Machine-learning estimates, not calculations

Formula & Symmetry & Case & Theory & Remark & Result \\
\hline
α-quartz SiO$_{2}$ & - & C atom occupying an O lattice site adjacent to a Ga atom occupying an O lattice site ($\mathrm{C_{O}}$–$\mathrm{Ga_{O}}$) & ML-predicted HSE06 & shallow levels aren't counted & acceptor ionization energy (1-/0) 4.88 eV \\
4H-SiC & - & S atom occupying a C lattice site adjacent to a Sb atom occupying a C lattice site ($\mathrm{S_{C}}$–$\mathrm{Sb_{C}}$) & ML-HSE06 & - & complex binding energy (positive if bound) for $\mathrm{S_{C}}^{×}$ + $\mathrm{Sb_{C}}^{•}$ ⇌ ($\mathrm{S_{C}}$–$\mathrm{Sb_{C}}$)$^{•}$ 0.05 eV \\
diamond cubic Si & - & substitutional Au atom adjacent to Co in an interstitial position ($\mathrm{Au_{Si}}$–$\mathrm{Co_{i}}$) & ML-estimated HSE06 & - & complex binding energy (positive if bound) for $\mathrm{Au_{Si}}$′ + $\mathrm{Co_{i}}^{•}$ ⇌ ($\mathrm{Au_{Si}}$–$\mathrm{Co_{i}}$)$^{×}$ 1.04 eV \\
baddeleyite-type HfO$_{2}$ & - & Mo atom occupying a Hf lattice site adjacent to K in an interstitial position ($\mathrm{Mo_{Hf}}$–$\mathrm{K_{i}}$) & estimated HSE06 & - & complex binding energy (positive if bound) for $\mathrm{Mo_{Hf}}$′′′ + $\mathrm{K_{i}}^{×}$ ⇌ ($\mathrm{Mo_{Hf}}$–$\mathrm{K_{i}}$)′′′ 1.22 eV \\
cubic BAs & F-43m, #216 & Li atom occupying a B lattice site adjacent to Co in an interstitial position ($\mathrm{Li_{B}}$–$\mathrm{Co_{i}}$) & surrogate HSE06 & - & complex binding energy (positive if bound) for neutral defects 2.32 eV \\
β-Ga$_{2}$O$_{3}$ & - & Mo diffusing interstitially, q = +3 & estimated r²SCAN & - & migration barrier 1.38 eV \\
tetragonal ZrO$_{2}$ & - & Mo diffusing interstitially, q = +3 & estimated HSE06 & - & migration barrier 2.43 eV \\
h-BN & - & Ca atom occupying a B lattice site adjacent to a Zr atom occupying a B lattice site ($\mathrm{Ca_{B}}$–$\mathrm{Zr_{B}}$) & estimated HSE06 & - & complex binding energy (positive if bound) for $\mathrm{Ca_{B}}$′ + $\mathrm{Zr_{B}}^{×}$ ⇌ ($\mathrm{Ca_{B}}$–$\mathrm{Zr_{B}}$)′ 0.96 eV \\
Al2O3 & C2/m & Se migration by the vacancy mechanism, θ-phase, on O's site, paired with a vacancy of O, charge +2 & ML-predicted r²SCAN & - & migration barrier 2.66 eV \\
α-quartz GeO$_{2}$ & P3$_{1}$21, #152 & Be atom occupying a Ge lattice site adjacent to vanadium in an interstitial position & estimated HSE06 & - & complex binding energy (positive if bound) for Fermi energy at mid-gap 4.05 eV \\
wurtzite AlN & P63mc & Zn on Al's site next to Zn on Al's site & ML-HSE06 & - & complex binding energy (positive if bound) for $\mathrm{Zn_{Al}}^{×}$ + $\mathrm{Zn_{Al}}^{•}$ ⇌ ($\mathrm{Zn_{Al}}$–$\mathrm{Zn_{Al}}$)$^{•}$ 0.19 eV \\
InGaZnO$_{4}$ & P2/m, #10 & Cd atom occupying an In lattice site adjacent to a Hf atom occupying a Zn lattice site ($\mathrm{Cd_{In}}$–$\mathrm{Hf_{Zn}}$), ordered alloy structure & surrogate HSE06 & - & complex binding energy (positive if bound) for neutral defects 3.12 eV \\
rhombohedral YOF & - & vacancy-assisted diffusion of substitutional W on Y sites, q = 0 & surrogate r²SCAN & - & migration barrier 3.52 eV \\
CuAu-I ordered InGaAs$_{2}$ & P-4m2, #115 & Al atom occupying a Ga lattice site adjacent to Li in an interstitial position ($\mathrm{Al_{Ga}}$–$\mathrm{Li_{i}}$), ordered alloy structure & estimated HSE06 & - & complex binding energy (positive if bound) for $\mathrm{Al_{Ga}}^{×}$ + $\mathrm{Li_{i}}^{•}$ ⇌ ($\mathrm{Al_{Ga}}$–$\mathrm{Li_{i}}$)$^{•}$ -0.06 eV \\
cubic ZnTe & - & S atom occupying a Te lattice site adjacent to H in an interstitial position ($\mathrm{S_{Te}}$–$\mathrm{H_{i}}$) & ML-estimated HSE06 & - & complex binding energy (positive if bound) for $\mathrm{S_{Te}}^{×}$ + $\mathrm{H_{i}}^{•}$ ⇌ ($\mathrm{S_{Te}}$–$\mathrm{H_{i}}$)$^{•}$ 0.65 eV \\
fluorite-type CoSi$_{2}$ & - & vacancy-assisted diffusion of substitutional Zr on Si sites & estimated r²SCAN & - & migration barrier 2.1 eV \\
ZnSe & F-43m & Ti migration by the interstitial mechanism, zinc-blende, charge +2 & ML-HSE06 & - & migration barrier 1.28 eV \\
rutile TiO$_{2}$ & - & La atom occupying a Ti lattice site adjacent to Cl in an interstitial position ($\mathrm{La_{Ti}}$–$\mathrm{Cl_{i}}$) & estimated HSE06 & shallow levels aren't counted & trap level E$_{t}$ − E$_{v}$ (0/1+) 0.53 eV \\
hafnon (HfSiO$_{4}$) & - & Be atom occupying a Si lattice site adjacent to a Mg atom occupying a Hf lattice site ($\mathrm{Be_{Si}}$–$\mathrm{Mg_{Hf}}$) & surrogate HSE06 & - & complex binding energy (positive if bound) for $\mathrm{Be_{Si}}^{•}$ + $\mathrm{Mg_{Hf}}^{×}$ ⇌ ($\mathrm{Be_{Si}}$–$\mathrm{Mg_{Hf}}$)$^{•}$ 1.08 eV \\
2H-WSe$_{2}$ & P6$_{3}$/mmc, #194 & Ba atom occupying a W lattice site adjacent to a P atom occupying a Se lattice site ($\mathrm{Ba_{W}}$–$\mathrm{P_{Se}}$) & ML-HSE06 & shallow levels aren't counted & trap level E$_{t}$ − E$_{v}$ (2-/1-) 1.17 eV \\
sinoite (Si$_{2}$N$_{2}$O) & - & Te atom occupying a N lattice site adjacent to K in an interstitial position ($\mathrm{Te_{N}}$–$\mathrm{K_{i}}$) & ML-predicted HSE06 & - & complex binding energy (positive if bound) for $\mathrm{Te_{N}}^{•}$ + $\mathrm{K_{i}}^{•}$ ⇌ ($\mathrm{Te_{N}}$–$\mathrm{K_{i}}$)$^{••}$ -0.53 eV \\
HfZrO$_{4}$ & Pc, #7 & Cu atom occupying a Hf lattice site adjacent to a Si atom occupying a Hf lattice site ($\mathrm{Cu_{Hf}}$–$\mathrm{Si_{Hf}}$), ordered alloy structure & estimated HSE06 & shallow levels aren't counted & trap level E$_{t}$ − E$_{v}$ (5-/3-) 5.45 eV \\
wurtzite GaN & - & Re atom occupying a Ga lattice site adjacent to a Zr atom occupying a Ga lattice site ($\mathrm{Re_{Ga}}$–$\mathrm{Zr_{Ga}}$) & ML-estimated HSE06 & shallow levels aren't counted & trap level E$_{t}$ − E$_{v}$ (0/1+) 2.57 eV \\
rock-salt MgO & - & Cl diffusing interstitially, q = -1 & ML-HSE06 & - & migration barrier 1.58 eV \\
tetragonal SrTiO3 & I4/mcm & vacancy of Ti next to interstitial Li & estimated HSE06 & - & complex binding energy (positive if bound) for neutral defects 3.1 eV \\
C & Fd-3m, #227 & substitutional Be atom adjacent to a substitutional Pd atom ($\mathrm{Be_{C}}$–$\mathrm{Pd_{C}}$) & surrogate HSE06 & - & complex binding energy (positive if bound) for neutral defects 5.87 eV \\
zinc-blende GaP & - & Au diffusing interstitially, q = +1 & ML-HSE06 & - & migration barrier 0.51 eV \\
diamond-cubic Ge & Fd-3m & As on Ge's site next to interstitial Mn & surrogate HSE06 & - & complex binding energy (positive if bound) for $\mathrm{As_{Ge}}^{•}$ + $\mathrm{Mn_{i}}^{•}$ ⇌ ($\mathrm{As_{Ge}}$–$\mathrm{Mn_{i}}$)$^{••}$ -0.15 eV \\